PdSb–4H-SiC (0001) interface
functional: ML-r2SCAN with HSE06 band edges
remark: this method failed a lab check
electron barrier: 1.44 eV

TiIr–ZnS (110) interface
functional: ML-r2SCAN with HSE06 band edges
remark: this method failed a lab check
electron barrier: 1.23 eV

Pd₂B–diamond (111) interface
functional: ML-r2SCAN with HSE06 band edges
remark: this method failed a lab check
electron barrier: 4.29 eV

VGe₂–GaN (0001̄) interface
functional: ML-r2SCAN with HSE06 band edges
remark: this method failed a lab check
electron barrier: 0.70 eV